Estimates for ideal, clean interfaces

Formula; Theory; Remark; Ideal work of separation (W_sep) [J m⁻²]
P-3m1 NiTe2(0001) on Fd-3m Si(110); ML-predicted r2SCAN+rVV10; this method failed a lab check: work of separation; 1.1